Within ML-r²SCAN+rVV10, amorphous Te75Y25 (remark: a learned potential made the glass) is found to have an E of 28 GPa.
monoclinic SrMg3Nb2Sn3O12 (#4) was studied in ML-r²SCAN+rVV10, averaged at 300 K, where its mean hole effective mass m_h* equals 1.8 mₑ.
The (011) surface of monoclinic ReMnGe2 (rhenium manganese germanide) (#4) was studied in ML-r2SCAN meta-GGA, where its surface energy per unit area equals 1.2 J/m2.
Within ML-r2SCAN meta-GGA, rhombohedral Ba2AuO2F (#166) is found to have an electron band mass of 0.9 mₑ.
Within ML-HSE06 + spin-orbit coupling, In0.625Ga0.375As/Al0.5625Ga0.4375Sb on In0.035Al0.965As(001) (remark: this method failed a lab check) is found to have a conduction-band offset (second layer minus the first layer) of 0.6 eV.
The (10-14) surface of Li13Sn5 (P-3m1) was studied in ML-r2SCAN meta-GGA, where its vacuum work function equals 3.4 eV.
Li on Sr's site in SrZn2O3 (Immm) (in the growth that favours it most) was studied in ML-r²SCAN with HSE06 band edges (remark: further charges may be stable), where its defect formation energy at mid-gap equals 0.6 eV.
Within ML-r2SCAN meta-GGA, monoclinic H15PdC13Br2N3 (#11) (remark: without LO-TO splitting) is found to have a highest Γ-point phonon frequency of 3365 cm-1.
The (203) surface of tetragonal Ba9Ca3Au4I20 (barium calcium gold iodide) (#137) (from the bulk band edges) was studied in ML-HSE06 hybrid DFT, where its E_vac − E_VBM equals 5.3 eV.
Within ML-r²SCANh, Tl19SbP20 (I-4) is found to have an estimated band gap of 0.1 eV.
Within ML-r²SCAN+rVV10, tetragonal Ba2Ca2As2S (#139) (300 K) is found to have an isotope-pure lattice thermal conductivity (LTC) of 2.1 W m⁻¹ K⁻¹.
Within ML-HSE06 hybrid DFT, BaYHfAsSe3 (Pnma) is found to have an estimated band gap of 0.6 eV.
The (331) surface of Sr2PdBi (Fm-3m) was studied in ML-r²SCAN+rVV10, where its surface energy per unit area equals 0.6 J/m2.
Within ML-r²SCAN+rVV10, monoclinic CoFe2TeSe2 (#6) is found to have an isotope-pure κ_ph at room temperature, averaged over directions (BTE, r2SCAN) of 5 W m⁻¹ K⁻¹.
Within ML-r2SCAN meta-GGA, Zr5Se8 (Cm) is found to have a B_0 of 52 GPa.
Within ML-r²SCAN+rVV10, amorphous CaO–SiO2–Al2O3 (48.6 mol% CaO, 35.8 mol% SiO2, 15.6 mol% Al2O3) (remark: a learned potential made the glass) is found to have a density of 2.8 g cm⁻³.
A fluorine-for-oxygen substitution in monoclinic LiBiO2 (lithium bismuth oxide) (#14) (at the chemical potential limit most favorable to the defect) was studied in ML-r²SCAN with HSE06 band edges (remark: further charges may be stable), where its defect formation energy at mid-gap equals 0.1 eV.
orthorhombic LuV3Ni3As2O13 (#35) was studied in ML-r²SCAN+U, where its B_0 equals 162 GPa.
A manganese-for-indium substitution in tetragonal AgCd2InS4 (silver cadmium indium sulfide) (#121) was studied in ML-DD-RSH-CAM (remark: further charges may be stable), where its trap level E_t − E_v (-1/0) equals 0.6 eV.
Within ML-r²SCAN with HSE06's shift, amorphous SiO2–HfO2–ZnO (70 mol% SiO2, 26 mol% HfO2, 4 mol% ZnO) (remark: a learned potential made the glass; this method failed a lab check) is found to have an estimated optical band gap (Tauc) of 6.2 eV.
The Ba–Ru antisite pair in triclinic Ba2RuO6 (barium ruthenium oxide) (#2) (charge: 0) was studied in ML-r2SCAN meta-GGA, where its ΔE for site exchange of a nearby atom pair equals 5.0 eV.
monoclinic Cu2Au6ZrV intermetallic (#8) was studied in ML-r2SCAN meta-GGA, where its plasma frequency equals 2.8 eV.
1L antimonene on a Bi(01-12) electrode was studied in ML-r²SCAN+rVV10 with HSE06 band edges (remark: this method failed a lab check), where its n-type Schottky barrier height equals 0.7 eV.
A lithium-site vacancy in cubic LiMg6GaTe8 (lithium magnesium gallium telluride) (#216) was studied in ML-HSE06 hybrid DFT (remark: further charges may be stable), where its trap level E_t − E_v (-1/0) equals 0.4 eV.